# Predictions of a model fitted to DFT for real and hypothetical materials

ScThSe2 (scandium thorium selenide) (space group #141) / an ML model of the bands' velocities (r2SCAN, with PBEsol's spin-orbit correction) / plasma energy ħω_p (r2SCAN) 5.1 eV
CaZn4S5 (calcium zinc sulfide) (space group #156), zinc-on-sulfur antisite defect / ML-r2SCAN with HSE06 band edges (remark: further charges may be stable) / ε(+1/0) − Ev 1.9 eV
monolayer MoSSe (S side down) on Cu3Au(111) / ML-r2SCAN+rVV10 / unrelaxed separation energy per unit area 0.8 J/m^2
ScMg6Al2 (space group P4/mmm), (112) surface / ML-RPBE / E_ads of CO (RPBE) -1.0 eV
rhombohedral CuGaO2(01-12)/cubic Sr3SnO(100) interface / ML-r2SCAN+rVV10 (remark: this method failed a lab check) / work of separation 1.3 J/m^2
Au(001) on SrMoO4(112) / ML-r2SCAN+rVV10 with HSE06 band edges / n-type SBH 1.7 eV
Lu3WO9B (space group #173) / ML-DFT (r2SCAN) (remark: without LO-TO splitting) / maximum zone-center phonon frequency (no LO-TO splitting) 1322 cm-1
Sc2FeSnGe (space group P4/mmm) / ML-DFT (r2SCAN) / heat of formation -0.5 eV atom⁻¹
BaLa3S4 (barium lanthanum sulfide) (space group #194) / ML-hybrid DFT (HSE06) / predicted bandgap 0.0 eV
HgCd2Te3 (mercury cadmium telluride) (space group #156) / ML-DFT (r2SCAN) / hole effective mass mh* 0.6 m_e
MgCr5S8 (magnesium chromium sulfide) (space group #119), at 300 K / ML-r2SCAN+rVV10 / lattice thermal conductivity κl in the absence of isotopic disorder 12 W/(m·K)
Fr6ZrTe2Se5 (space group P212121) / ML-r2SCAN+rVV10 / shear modulus μ 6 GPa